Estimates for ideal, clean interfaces

[ML-estimated r2SCAN+rVV10] orthorhombic HfGeTe₄ (010) grown on tetragonal InGaP₂ (100) [zincblende (110)]: work of separation W_sep = 0.4 J/m2
[ML-estimated r2SCAN+rVV10] CuAu (101) bonded to Ti₅Si₃ (101̄0) (Mn5Si3 structure) (remark: this method has passed no lab check, and failed one on pairs that react): work of separation W_sep = 3.4 J/m2
[ML-estimated r2SCAN+rVV10] orthorhombic P (010) grown on cubic ZnSe (110): work of separation W_sep = 0.2 J/m2
[ML-estimated r2SCAN+rVV10] trigonal SiO₂ (011̄1) grown on half-Heusler LiZnN (110): work of separation W_sep = 1.4 J/m2
[ML-estimated r2SCAN+rVV10] orthorhombic Ba₂ZnAs₂ (110) grown on scheelite CaWO₄ (112): work of separation W_sep = 0.6 J/m2
[ML-estimated r2SCAN+rVV10] Fm-3m Ag(111) on Fm-3m Pd(111): work of separation W_sep = 3 J/m2
[ML-estimated r2SCAN+rVV10] Ti (0001) bonded to Pd₂Si (101̄1) (Fe2P structure) (remark: this method has passed no lab check, and failed one on pairs that react): work of separation W_sep = 4 J/m2
[ML-estimated r2SCAN+rVV10] Pd(111) on HfO2(001) (baddeleyite structure) (remark: this method failed a lab check: a work of adhesion's change between two substrates): work of separation W_sep = 1.4 J/m2
[ML-estimated r2SCAN+rVV10] α-W (110) grown on cubic KMgF₃ (110) (remark: this method failed a lab check: work of separation): work of separation W_sep = 0.7 J/m2
[ML-estimated r2SCAN+rVV10] tetragonal Pt₃Ge (112) grown on cubic Ca₃BiN (110) (remark: this method failed a lab check: work of separation): work of separation W_sep = 2.1 J/m2
[ML-estimated r2SCAN+rVV10] cubic CsCl (110) grown on spinel Mg₂GeO₄ (110): work of separation W_sep = 1.1 J/m2
[ML-estimated r2SCAN+rVV10] orthorhombic SrSn (001) grown on orthorhombic SrCaGe (001) (remark: this method failed a lab check: work of separation): work of separation W_sep = 0.9 J/m2
[ML-estimated r2SCAN+rVV10] cubic PbSe (110) grown on monoclinic BaBiO₃ (010): work of separation W_sep = 0.8 J/m2
[ML-estimated r2SCAN+rVV10] cubic PtAl (110) grown on bcc Li (110): work of separation W_sep = 2.7 J/m2
[ML-estimated r2SCAN+rVV10] Zr (0001) bonded to TiAl-terminated Ti₃AlC (111) (antiperovskite structure) (remark: this method has passed no lab check, and failed one on pairs that react): work of separation W_sep = 3.8 J/m2
[ML-estimated r2SCAN+rVV10] P-3m1 PtSe2(0001) on Pm-3m RbHgF3(100) (remark: this method failed a lab check: work of separation): work of separation W_sep = 0.5 J/m2
[ML-estimated r2SCAN+rVV10] rhombohedral KErS₂ (0001) grown on cubic Na₂Se (110): work of separation W_sep = 0.3 J/m2
[ML-estimated r2SCAN+rVV10] cubic Mo₃Si (110) grown on tetragonal BaTiO₃ (110) (remark: this method failed a lab check: work of separation): work of separation W_sep = 2.1 J/m2
[ML-estimated r2SCAN+rVV10] P6/mmm HfB2(0001) on Fd-3m PrPt2(110): work of separation W_sep = 4.7 J/m2
[ML-estimated r2SCAN+rVV10] Ni (111) bonded to HfO₂ (100) (polar orthorhombic hafnia structure) (remark: this method failed a lab check: a work of adhesion's change between two substrates): work of separation W_sep = 1.5 J/m2
[ML-estimated r2SCAN+rVV10] cubic HfRu (111) grown on tetragonal CuAu (110): work of separation W_sep = 3.6 J/m2
[ML-estimated r2SCAN+rVV10] γ′-Cu₃Al (001) grown on tetragonal ZrO₂ (001) (remark: this method failed a lab check: work of separation): work of separation W_sep = 1.1 J/m2
[ML-estimated r2SCAN+rVV10] tetragonal Nb₅Ge₃ (101) grown on fcc Cu (111): work of separation W_sep = 3.1 J/m2
[ML-estimated r2SCAN+rVV10] β-W (100) grown on tetragonal CsAuCl₃ (001) (remark: this method failed a lab check: work of separation): work of separation W_sep = 0.7 J/m2